Properties predicted by machine learning for possibly hypothetical materials (not simulated directly)

- CaCdS2 (Pmc21, no. 26), missing Cd atom, in the growth that favours it most: ML-r²SCAN with HSE06 band edges (remark: further charges may be stable) defect formation energy E^f for a mid-gap Fermi level 2.02 eV
- K2Na3ZrNb3Si6O24 (P63/m, no. 176): ML-DFT-r2SCAN (remark: without LO-TO splitting) highest-frequency Γ mode without LO–TO splitting 1142 cm⁻¹
- C7H8Cl3N4SeRe (P-1, no. 2): ML-DFT-HSE06 estimated energy gap 2.30 eV
- Ba2Ag4BiGe3 (P-4m2, no. 115): ML-DFT-r2SCAN estimated energy gap 0.00 eV
- Fm-3m Ir(100) on Pn-3m SiC2N4(100): ML-r²SCAN+rVV10 (remark: this method failed a lab check) work of separation per unit area 1.84 J m⁻²
- melt-quenched amorphous Al–Ta–Ti–O (15.4 at.% Al, 14.4 at.% Ta, 3.7 at.% Ti and 66.5 at.% O): ML-r²SCAN+rVV10 (remark: a learned potential made the glass) modulus of elasticity in tension 114 GPa
- HfFe2Co3 (Cmmm), (110) surface: ML-DFT-r2SCAN E_ads(H) from r2SCAN -0.80 eV
- Ca2GdLuSc2Bi2Te8 (P-1, no. 2), temperature: 300: ML-DFT-r2SCAN direction-averaged phonon thermal conductivity of the isotopically pure crystal at room temperature from the Boltzmann transport equation with r2SCAN 1.66 W/m-K
- Zr-terminated orthorhombic perovskite-structured CaZrO3(010)/Al3Sc(111) interface: ML-r²SCAN+rVV10 with HSE06 band edges Schottky barrier height for electrons 1.63 eV
- Rh6Zn5Ga (Cmmm, no. 65): ML-DFT-r2SCAN plasma frequency 6.38 eV
- In0.125Ga0.875As0.875Sb0.125/AlGaAs (Al fraction 0.75) interface on a (110) Ge substrate: ML-HSE06 + SOC (remark: this method failed a lab check) valence band offset E_v(In0.125Ga0.875As0.875Sb0.125) − E_v(Al0.75Ga0.25As) 0.73 eV
- Ag3(AsF6)H2 (C2/m): ML-DFT-r2SCAN hole eff. mass 2.27 m0
- zinc selenite (ZnSeO3) (P21/m, no. 11): ML-DFT-r2SCAN electronic contribution to the dielectric constant from r2SCAN 3.56
- chromium (Cr) (Im-3m, no. 229), isolated Pd solute atom: ML-DFT-r2SCAN E_sol relative to the pure solute element 0.51 eV
- Al0.5625Ga0.4375As0.6875Sb0.3125/InAsP (P fraction 0.5625) interface on a (001) InP substrate: ML-HSE06 + SOC (remark: this method failed a lab check) valence band offset E_v(Al0.5625Ga0.4375As0.6875Sb0.3125) − E_v(InAs0.4375P0.5625) 0.24 eV
- CsN3(112) (I4/mcm)/GaAs(100) (F-43m) heterostructure: ML-r²SCAN+rVV10 with HSE06 band edges valence band offset E_v(CsN3) − E_v(GaAs) -2.77 eV